Machine-learning estimates, not calculations

[ML-estimated r2SCAN+rVV10] MgSe(100) (Fm-3m)/PtF4(010) (Fdd2): work per unit area to separate the interface into two free surfaces = 1.36 J m-2
[ML-estimated r2SCAN+rVV10] LaCd(110) (Pm-3m)/BaZnF4(110) (Cmc21) (remark: this method failed a lab check: work of separation): work per unit area to separate the interface into two free surfaces = 1.66 J m-2
[ML-estimated r2SCAN+rVV10] PbTiO3(100) (Pm-3m)/CaMg2Bi2(0001) (P-3m1): work per unit area to separate the interface into two free surfaces = 1.34 J m-2
[ML-estimated r2SCAN+rVV10] Pbam Ti9Se2(100) on Immm Nb3B4(001): work per unit area to separate the interface into two free surfaces = 4.48 J m-2
[ML-estimated r2SCAN+rVV10] NbRh3(111) (Pm-3m)/K2S(111) (Fm-3m) (remark: this method failed a lab check: work of separation): work per unit area to separate the interface into two free surfaces = 0.93 J m-2
[ML-estimated r2SCAN+rVV10] YSi(010) (Cmcm)/Sb(01-15) (R-3m): work per unit area to separate the interface into two free surfaces = 1.55 J m-2
[ML-estimated r2SCAN+rVV10] Fe(110) (Im-3m)/Ba2NF(10-14) (R-3m) (remark: this method failed a lab check: work of separation): work per unit area to separate the interface into two free surfaces = 0.97 J m-2
[ML-estimated r2SCAN+rVV10] RuB2(001) (Pmmn)/HfH2(112) (I4/mmm): work per unit area to separate the interface into two free surfaces = 3.26 J m-2
[ML-estimated r2SCAN+rVV10] CrB4(001) (Pnnm)/La10Si8O3(10-10) (P6/mmm): work per unit area to separate the interface into two free surfaces = 2.83 J m-2
[ML-estimated r2SCAN+rVV10] P63mc ZnO(0001)A on P63mc GaN(0001)B: work per unit area to separate the interface into two free surfaces = 5.17 J m-2
[ML-estimated r2SCAN+rVV10] MoTe2(001) (P21/m)/YbSi2(11-20) (P6/mmm): work per unit area to separate the interface into two free surfaces = 0.67 J m-2
[ML-estimated r2SCAN+rVV10] YZn(110) (Pm-3m)/Ti3InN(110) (Pm-3m): work per unit area to separate the interface into two free surfaces = 2.91 J m-2